{"compound": "orthorhombic Th3SiC", "space_group": "Cmcm, #63", "method": "ML-PBEsol", "bulk modulus B [GPa]": 93}
{"compound": "ThAg2W6Au2S16", "space_group": "R-3", "method": "ML-r2SCAN", "bulk modulus B [GPa]": 56}
{"compound": "orthorhombic Cl", "space_group": "Cmce, #64", "method": "ML-r²SCAN+rVV10", "bulk modulus B [GPa]": 13.0}
{"compound": "CsScSn2F8", "space_group": "C2", "method": "ML-r2SCAN", "bulk modulus B [GPa]": 19.6}
{"compound": "rhombohedral Nb4Ni7Sn", "space_group": "R-3m, #166", "method": "ML-r2SCAN", "bulk modulus B [GPa]": 205}
{"compound": "K3Na2LiSb18", "space_group": "R-3", "method": "ML-r2SCAN", "bulk modulus B [GPa]": 17.9}
{"compound": "Ba2LiV4O8", "space_group": "Pbam", "method": "ML-r²SCAN+U", "bulk modulus B [GPa]": 132}
{"compound": "orthorhombic Ag3Zn4In", "space_group": "Pmma, #51", "method": "ML-r2SCAN", "bulk modulus B [GPa]": 91}
{"compound": "triclinic NiSc3O6", "space_group": "P1, #1", "method": "ML-r²SCAN+U", "bulk modulus B [GPa]": 183}
{"compound": "monoclinic CrRh5", "space_group": "C2/m, #12", "method": "ML-r2SCAN", "bulk modulus B [GPa]": 248}
{"compound": "tetragonal W3N5", "space_group": "P4/nmm, #129", "method": "ML-PBEsol", "bulk modulus B [GPa]": 304}
{"compound": "tetragonal YInBiClO4", "space_group": "P4/mmm, #123", "method": "ML-r2SCAN", "bulk modulus B [GPa]": 89}